1. tetragonal Nb4N5(100) on a tetragonal MgSiAs2(100) substrate, fit 3: ML-r2SCAN+rVV10 (remark: this method failed a lab check) work of separation 1.54 J/m²
2. (0001) Si16C16HCl surface (P3m1): ML-DFT (r2SCAN) ionization potential 5.34 eV
3. AgFe2S4O16 (P-1): ML-DFT (r2SCAN) hole mass 8.2 m_e
4. Ca2ZnAsSb (C2/m), (130) surface: ML-r2SCAN+rVV10 surface energy 0.69 J/m²
5. Y4CI3Cl3 (C2): ML-hybrid DFT (HSE06) estimated band gap 0.14 eV
6. Zr2Si/β-Ga2O3(-201) interface: ML-DFT (r2SCAN) interface energy -3.48 J/m²
7. Cr3C (Pnma), neutral carbon vacancy, C-rich: ML-DFT (r2SCAN) defect formation energy 1.80 eV
8. LiBa2Rh (R3m): ML-DFT (PBEsol) bulk modulus 16.0 GPa